ThAgCsS3 (space group Cmcm, No. 63) by ML-DFT-HSE06 -> electronic dielectric constant 4.82
InGeSiSb (space group Cc, No. 9) by ML-r2SCAN and r2SCAN+rVV10 -> electronic dielectric constant 16.5